Values estimated by a neural network for known or invented materials:

With ML-HSE06 with spin–orbit coupling, we obtain for In₀.₀₆₂₅Al₀.₆₈₇₅Ga₀.₂₅N/In₀.₀₆₂₅Al₀.₉₃₇₅N on a (101̄0) GaN substrate (remark: this method failed a lab check) a conduction band offset E_c(second layer) − E_c(first layer) of 0.31 eV.

With ML-r2SCAN+rVV10, we obtain for CdTe (110) [F4̄3m] covered by NbRuSb (100) [F4̄3m] (remark: this method failed a lab check) an interfacial work of separation of 1.49 J/m².